- monoclinic La2UGa2(001) surface (No. 15): ML-r²SCAN+rVV10 workfunction 3.0 eV
- hexagonal Er2FePd3(10-10) surface (No. 194): ML-r2SCAN workfunction 3.4 eV